| Crystal | Space group | Functional | Resistivity–mean free path product (ρλ) [×10⁻¹⁶ Ω m²] |
|---|---|---|---|
| orthorhombic Sr3Au2F2 | Immm | ML-DFT (r2SCAN) | 28 |
| Ca3Zn8Si2Pd9Pt2 | P1 | ML-DFT (r2SCAN) | 19 |
| tetragonal Zr4PdPt | P4/m | ML-DFT (r2SCAN) | 15 |
| V6CoRh5 | Immm | ML-DFT (r2SCAN) | 10 |
| cubic Hf2U3Al8Au6 | Fd-3m | ML-DFT (r2SCAN) | 39 |
| orthorhombic Sr2Ag2Sn3 | Cmcm | ML-DFT (r2SCAN) | 28 |
| orthorhombic CaY15Si16 | Cmm2 | ML-DFT (r2SCAN) | 30 |
| tetragonal GaSc2Al2 | P4/mbm | ML-DFT (r2SCAN) | 18 |
| monoclinic Hf3V6InPt2 | P2/m | ML-DFT (r2SCAN) | 26 |
| tetragonal Au6ZnGe | I4/mmm | ML-DFT (r2SCAN) | 12 |
| TaGeP5Pt6 | P4/mmm | ML-DFT (r2SCAN) | 20 |
| Ti3Co | Cmcm | ML-DFT (r2SCAN) | 22 |
| monoclinic Cs2K(CO3)2 | C2/m | ML-DFT (r2SCAN) | 91 |
| hexagonal CaRu2Ni3 | P6/mmm | ML-DFT (r2SCAN) | 10 |
| trigonal YIn5SiGe4Ru2 | P3m1 | ML-DFT (r2SCAN) | 29 |
| cubic Mg4PtAl | Pa-3 | ML-DFT (r2SCAN) | 21 |